Neither calculated nor measured, every value below is a machine-learned model's estimate of what the named method would find. Some random noise has been added.

Within the ML-predicted HSE06 approximation, the pair dissociation energy (energy needed to split the neutral pair into isolated neutral defects) for the Pt_i defect directly beside an interstitial N atom in Ge (Fd-3m) takes the value 1.8 eV.
According to ML-predicted HSE06, the neutral complex binding energy for substitutional Bi on the Si site adjacent to W substituting for Si in Si equals 1.4 eV.
For the B_i defect held at a single SV defect in Si, the attachment energy (one extra neutral interstitial joining a neutral cluster, positive if bound) expected from ML-predicted HSE06 is 6.0 eV.
The defect-defect binding energy for As at a site normally held by Si and a substitutional Ca atom side by side in Si (remark: all defects neutral), according to ML-predicted HSE06, is about 2.2 eV.
The pair binding strength (energy by which the neutral pair lies below its separate neutral constituents) that ML-predicted HSE06 assigns to Ta on the Ge sublattice in the first coordination shell of a single N atom replacing Ge in germanium is about 2.5 eV.
According to ML-predicted HSE06, the vacancy-dopant cluster binding energy (amount by which the neutral cluster lies below all its isolated neutral parts) for a single In2NV defect in germanium equals 3.5 eV.
When a complex of Sb at a site normally held by Ge and Y occupying one Ge site at nearest-neighbour separation in germanium is treated with ML-predicted HSE06, the neutral complex binding energy is about 1.68 eV.
When Zn occupying one Ge site paired with one Cl atom in an interstitial position at nearest-neighbour distance in germanium is treated with ML-predicted HSE06, the binding energy (neutral pair relative to its separate neutral parts, positive if bound) is 1.1 eV.
Here the pair stabilization energy (energy saved by combining two neutral defects into a neutral complex) for Y at a site normally held by Si with Hf on a host lattice site as its nearest neighbour in silicon is given by ML-predicted HSE06 as 2.7 eV.
For the binding energy (energy released when two neutral defects form a neutral pair) of substitutional W on the Ge site and Co on the Ge sublattice side by side in SiGe, ML-predicted HSE06 yields -0.1 eV.
[ML-predicted HSE06] The binding energy (separated minus paired, all defects neutral) for Mg occupying one Ge site and the Na interstitial side by side in SiGe (F-43m) is 1.8 eV.
Estimated cluster binding energy (isolated neutral vacancy and dopants minus the neutral cluster) for a single Mg2InV defect in Ge (Fd-3m) (ML-predicted HSE06): 3.7 eV.
ML-predicted HSE06 trap binding energy (last interstitial only, all species neutral, positive if trapped) for one Co atom in an interstitial position trapped by the dopant-decorated vacancy AsV in germanium: 3.3 eV.
The ML-predicted HSE06 functional places the pair dissociation energy (energy needed to split the neutral pair into isolated neutral defects) for a single In atom replacing Ge directly beside the Pt_i defect in Ge (Fd-3m) at 1.1 eV.
For the Ta_i defect as a nearest neighbour of a vacancy left by a missing Si atom in SiGe, the ML-predicted HSE06 pairing energy (isolated neutral defects minus neutral pair, positive if bound) is 2.5 eV.
The predicted complex binding energy (sum of the two neutral formation energies minus that of the neutral pair) for a substitutional Co atom and interstitial vanadium on neighbouring sites in germanium, using ML-predicted HSE06, is 2.29 eV.
ML-predicted HSE06 predicts the pair binding energy (energy of the isolated neutral defects minus that of the neutral pair) for N occupying one Ge site as a nearest neighbour of one P atom in place of a host Ge atom in SiGe to be about 1.0 eV.
